Estimates, from a fitted model

Columns: ML-estimated highest phonon frequency [cm⁻¹]; ML-estimated enthalpy of formation from the elements [eV/atom]; ML-estimated bulk modulus [GPa]
K0.06Li2.94TeH (#221): 780 -0.86 32.3
Co3Te4 (#227): 240 -0.19 75
Sr1.96Eu0.04Fe0.97Te0.89O6: 760 -2.38 157
V2Sr4O9: 850 -3.07 76
CdSn0.9Mg0.1As2: 280 -0.18 57
Fe2S3 (ferric sulfide): 410 -0.54 62
NdO3Na0.15K2.85: 490 -2.28 47.9
ZnTiSe3: 310 -1.05 42.9